Surrogate-model predictions

When the Be_Hf-Hᵢ complex in baddeleyite-type hafnium(IV) oxide is calculated with estimated HSE06, the binding energy E_b (positive means attraction) for neutral pair from neutral constituents is 5.19 eV.
We ran ML-HSE06 on the P_O-Nᵢ complex in α-aluminum(III) oxide in R3̄c, rhombohedral and found that its binding energy E_b (positive means attraction) for P_O[0] + Nᵢ[1+] → (P_O-Nᵢ)[1+] is 2.46 eV.
When the Lu_Ge-N_Ge complex in diamond-cubic germanium is calculated with estimated HSE06, the binding energy E_b (positive means attraction) for neutral pair from neutral constituents is 2.06 eV.
We ran estimated HSE06 on Zn on Si's site next to interstitial O in zinc-blende SiGe in F-43m (an ordered alloy) and found that its binding energy E_b (positive means attraction) for E_F at the CBM is 0 eV.
We ran ML-predicted HSE06 on the Ag_In-Cl_O complex in bixbyite diindium trioxide in Ia3̄, cubic and found that its binding energy E_b (positive means attraction) for Ag_In[1+] + Cl_O[1+] → (Ag_In-Cl_O)[2+] is 0.17 eV.
When the Fᵢ-Feᵢ complex in CuAu-I ordered In₀.₅Ga₀.₅As (an ordered alloy) is calculated with ML-predicted HSE06, the binding energy E_b (positive means attraction) for E_F at the CBM is 0.53 eV.
When the Hf_Ga-Gaᵢ complex in hexagonal gallium mononitride is calculated with estimated HSE06, the binding energy E_b (positive means attraction) for Hf_Ga[1+] + Gaᵢ[3+] → (Hf_Ga-Gaᵢ)[4+] is -1.05 eV.
We ran estimated HSE06 on the Ag_Mg-Oᵢ complex in rock-salt magnesium monoxide and found that its binding energy E_b (positive means attraction) for Ag_Mg[1-] + Oᵢ[0] → (Ag_Mg-Oᵢ)[1-] is 0.22 eV.
When K on B's site next to Si on B's site in cubic BAs in F-43m is calculated with surrogate HSE06, the binding energy E_b (positive means attraction) for E_F at the VBM is 0.28 eV.
We ran surrogate HSE06 on the F_As-Mg_Ga complex in zinc-blende gallium monoarsenide and found that its binding energy E_b (positive means attraction) for neutral pair from neutral constituents is 2.11 eV.
We ran ML-predicted HSE06 on As on Sn's site next to Ga on Sn's site in alpha-SnO in P4/nmm and found that its binding energy E_b (positive means attraction) for As_Sn[1+] + Ga_Sn[1-] → (As_Sn-Ga_Sn)[0] is 0.31 eV.
We ran ML-predicted HSE06 on the Fe_La-Niᵢ complex in A-type lanthanum sesquioxide and found that its binding energy E_b (positive means attraction) for Fe_La[1+] + Niᵢ[3+] → (Fe_La-Niᵢ)[4+] is 0.27 eV.
We ran surrogate HSE06 on Al on Hf's site next to Ta on Zr's site in HfZrO4 in Pc (an ordered alloy) and found that its binding energy E_b (positive means attraction) for E_F at the CBM is -0.22 eV.
When the B_N-Sb_B complex in h-boron nitride is calculated with estimated HSE06, the binding energy E_b (positive means attraction) for E_F at the CBM is 1.67 eV.
We ran ML-estimated HSE06 on the Ta_W-Liᵢ complex in 2H-tungsten(IV) selenide and found that its binding energy E_b (positive means attraction) for Ta_W[1-] + Liᵢ[1+] → (Ta_W-Liᵢ)[0] is 0.41 eV.
When the Na_Si-Kᵢ complex in hafnon (hafnium(IV) silicate) is calculated with ML-predicted HSE06, the binding energy E_b (positive means attraction) for Na_Si[0] + Kᵢ[1+] → (Na_Si-Kᵢ)[1+] is 1.05 eV.
When the Fᵢ-Hᵢ complex in diamond cubic elemental silicon is calculated with ML-HSE06, the binding energy E_b (positive means attraction) for Fᵢ[1+] + Hᵢ[1-] → (Fᵢ-Hᵢ)[0] is 1.57 eV.
We ran ML-predicted HSE06 on Si on the W site neighboring vanadium at an interstitial site in tungstenite (tungsten(IV) sulfide) in P6₃/mmc, hexagonal and found that its binding energy E_b (positive means attraction) for Si_W[1-] + vanadiumᵢ[2+] → (Si_W-vanadiumᵢ)[1+] is 1.83 eV.
When the P_O-Ti_Zr complex in monoclinic zirconium(IV) oxide in P2₁/c, monoclinic is calculated with ML-predicted HSE06, the binding energy E_b (positive means attraction) for Fermi level at the host's own trapped hole's level is 0.8 eV.
We ran surrogate HSE06 on Sn on Ga's site next to a vacancy of P in zinc-blende GaP in F-43m and found that its binding energy E_b (positive means attraction) for Sn_Ga[1+] + V_P[1-] → (Sn_Ga-V_P)[0] is 1.14 eV.
We ran surrogate HSE06 on the Be_Si-Clᵢ complex in 4H-carborundum in P6₃mc, hexagonal and found that its binding energy E_b (positive means attraction) for neutral pair from neutral constituents is 5.05 eV.
When F on O's site next to Y on Si's site in α-quartz SiO2 in P3221 is calculated with surrogate HSE06, the binding energy E_b (positive means attraction) for F_O[1+] + Y_Si[1-] → (F_O-Y_Si)[0] is 2.81 eV.
When Ge on Ga's site next to interstitial Mn in β-Ga2O3 in C2/m is calculated with estimated HSE06, the binding energy E_b (positive means attraction) for E_F at the CBM is 0 eV.
We ran ML-estimated HSE06 on Mo on Al's site next to interstitial Ni in zinc-blende AlAs in F-43m and found that its binding energy E_b (positive means attraction) for Mo_Al[1+] + Niᵢ[0] → (Mo_Al-Niᵢ)[1+] is 0.3 eV.